Properties predicted by machine learning for possibly hypothetical materials (not simulated directly).

Compound & Symmetry & System & Method & Surface energy [J/m²] \\
\hline
Pt₄Mg₃(0001) surface & R-3m & - & ML-r2SCAN meta-GGA & 1.21 \\
Ge₃SiO₈(0 0 1) surface & Immm & - & ML-r2SCAN meta-GGA & 1.25 \\
KEuCu₂F₈(1 0 1) surface & I422 & - & ML-r2SCAN meta-GGA & 0.51 \\
K₂Mg₃SnP₄(0 1 0) surface & C222 & - & ML-r2SCAN meta-GGA & 0.33 \\
CaCu2In2 & I4/mmm & (101) surface & ML-r2SCAN meta-GGA & 0.93 \\
LiCaMgAlS₄(0 1 0) surface & Pc & - & ML-r2SCAN meta-GGA & 0.49 \\
Lu₂YS₄Cl(0 2 1) surface & C2 & - & ML-r²SCAN+rVV10 & 0.68 \\
Ce₆Nd₁₂Np₂IrO₃₆(0 1 0) surface & P2₁/c & - & ML-r2SCAN meta-GGA & 1.13 \\